Rough figures, taken from calculations and perturbed at random

Q: What does approximate HSE06 give for a F atom occupying a N site beside a F atom occupying a N site in wurtzite GaN (P63mc)?
A: The E(+2/0) − E_VBM is 2.53 eV.

Task: estimate the approximate HSE06 result for a Hf vacancy beside Si at a Hf site in ferroelectric orthorhombic HfO2 (remark: the host may rearrange around Si_Hf–v_Hf(-2); Si_Hf–v_Hf(-4) may not be converged).
Answer: E(-2/-4) − E_VBM 1.88 eV

Q: What does approximate HSE06 give for substitutional sodium on the calcium sublattice in fluorite CaF2?
A: The 0/-1 ionization level above the VBM is 0.92 eV.

Q: What does approximate HSE06 give for one C atom in place of a host Al atom paired with the Zn-on-Al substitution at nearest-neighbour distance in α-Al2O3 (remark: C_Al–Zn_Al(-3) has rearranged away from the named sites; the host may rearrange around C_Al–Zn_Al(-3); the host may rearrange around C_Al(-2))?
A: The complex binding energy for total charge -3 is 0.24 eV.

Task: estimate the approximate HSE06 result for an O atom occupying a C site next to P replacing a Si atom in zinc-blende SiC.
Answer: complex binding energy, O_C(+1) + P_Si(+1) → O_C–P_Si(+2) -0.3 eV

Q: What does approximate HSE06 give for substitutional Hf on the Ga sublattice next to Hf in place of one Ga atom in β-Ga2O3?
A: The binding energy (positive if they attract) (Hf_Ga(+1) + Hf_Ga(+1) → Hf_Ga–Hf_Ga(+2)) is -0.33 eV.

Q: What does approximate HSE06 give for C on S's site next to Mo on W's site in bulk 2H-WS2?
A: The energy of the -1/-2 transition above the valence band top is 1.45 eV.

Q: What does approximate HSE06 give for an extra, interstitial H atom beside C in place of one O atom in bixbyite In2O3 (remark: the host may rearrange around C_O–H_i(+3))?
A: The binding energy of the +3 complex is -0.1 eV.

Q: What does approximate HSE06 give for As on C's site next to S on C's site in C (Fd-3m) (remark: As_C–S_C(0) has rearranged away from the named sites; the host may rearrange around As_C–S_C(0))?
A: The neutral binding energy is 3.12 eV.

Q: What does approximate HSE06 give for C on O's site next to Nb on Zr's site in monoclinic ZrO2 (P21/c) (remark: the host may rearrange around C_O–Nb_Zr(+5); C_O–Nb_Zr(+5) may not be converged)?
A: The transition level above valence band (+5/+3) is 2.52 eV.

Q: What does approximate HSE06 give for the Ag_Zn substitutional defect with the S-on-O substitution as its nearest neighbour in wurtzite ZnO (P63mc)?
A: The binding energy in the neutral charge state is 1.18 eV.

Task: estimate the approximate HSE06 result for Zn on Ga's site next to a vacancy of Ga in InGaZnO4 (P2/m) (an ordered alloy) (remark: the host may rearrange around Zn_Ga–v_Ga(-1)).
Answer: transition level above valence band (-1/-3) 2.1 eV

Q: What does approximate HSE06 give for a single Sb atom replacing Si in the first coordination shell of As occupying one Si site in diamond cubic Si (Fd-3m)?
A: The binding energy (Fermi level at mid-gap) is -0.42 eV.

Task: estimate the approximate HSE06 result for the nearest-neighbour pair of a vacancy on the Y sublattice and N occupying one O site in cubic Y2O3 (Ia-3).
Answer: association energy for N_O(+4) + v_Y(0) → N_O–v_Y(+4) 4.61 eV

Q: What does approximate HSE06 give for Ga occupying one Hf site adjacent to F at a site normally held by O in Hf0.5Zr0.5O2 in hafnia's polar orthorhombic form, with Hf and Zr in alternate (001) planes (remark: the host may rearrange around Ga_Hf(+1))?
A: The binding energy at E_F = the host's own trapped hole's level is -0.1 eV.

Task: estimate the approximate HSE06 result for the V_Al-V_As pair in zinc-blende AlAs (F-43m) (remark: v_Al can rearrange into a lower defect).
Answer: binding energy (attraction positive) for v_Al(-1) + v_As(+1) → v_Al–v_As(0) 2.29 eV

Task: estimate the approximate r2SCAN result for Mg_int [+2] in SiO2 (P3221) (α-quartz).
Answer: migration barrier (along [0 0 1]) 0.38 eV

Task: estimate the approximate HSE06 result for B on the Mg sublattice next to Ti at a site normally held by Mg in MgO (Fm-3m) (remark: B_Mg–Ti_Mg can rearrange into a lower defect).
Answer: transition level above valence band (+3/+2) 3.31 eV